Values estimated by a neural network for known or invented materials.

Within ML-DFT-r2SCAN, KScGe2O6 (space group C2/c) is found to have an ε_∞ of 3.27.
Within ML-DFT-r2SCAN, a (100)-oriented TmCuOS surface (space group P4/nmm) (from the bulk band edges) (remark: 4f levels left out) is found to have a VBM depth below vacuum of 4.09 eV.